Surrogate-model predictions

hafnium oxide (HfO2) (Pca21, orthorhombic), Ni_i–W_Hf center by surrogate HSE06 => E_bind (W_Hf^4- + Ni_i^2- → (W_Hf-Ni_i)^6-, energy cost of separating the pair) 0.6 eV
4H-silicon carbide, N_i–Cl_i center by surrogate HSE06 => E_bind (Cl_i^+ + N_i^- → (Cl_i-N_i)^0, energy cost of separating the pair) 2.22 eV
α-quartz silica (P3221, trigonal), N_O–Fe_Si center by estimated HSE06 => E_bind (neutral pair from neutral constituents, energy cost of separating the pair) 1.44 eV
ZB gallium arsenide, Cr_i–As_i center by ML-HSE06 => E_bind (E_F at the VBM, energy cost of separating the pair) 0.2 eV
baddeleyite (zirconia), Ti_Zr–S_O center by estimated HSE06 => E_bind (neutral pair from neutral constituents, energy cost of separating the pair) 0.64 eV
alpha-alumina (R-3c, rhombohedral), N_i–Co_i center by ML-predicted HSE06 => E_bind (Co_i^+ + N_i^- → (Co_i-N_i)^0, energy cost of separating the pair) 1.19 eV
HfZrO4 (Pc), Ge on Hf's site next to Re on Hf's site, an ordered alloy by estimated HSE06 => E_bind (neutral pair from neutral constituents, energy cost of separating the pair) 0.08 eV
bixbyite In2O3 (Ia-3), Ge on In's site next to Ta on In's site by ML-predicted HSE06 => E_bind (E_F at the CBM, energy cost of separating the pair) -0.49 eV
beta-Si3N4 (P63/m), Al on Si's site next to interstitial Li by ML-estimated HSE06 => E_bind (Al_Si^- + Li_i^- → (Al_Si-Li_i)^2-, energy cost of separating the pair) -0.27 eV
IGZO (InGaZnO4) (P2/m, monoclinic), W_In–W_In center, ordered mixed crystal by ML-estimated HSE06 => E_bind (neutral pair from neutral constituents, energy cost of separating the pair) -0.06 eV
silicon-I, complex of interstitial vanadium and a single vacancy by ML-predicted HSE06 => E_bind (V_Si^- + vanadium_i^+ → (V_Si-vanadium_i)^0, energy cost of separating the pair) 2.79 eV
h-BN (P63/mmc), Ga on B's site next to N on B's site by ML-HSE06 => E_bind (Ga_B^0 + N_B^+ → (Ga_B-N_B)^+, energy cost of separating the pair) 0.57 eV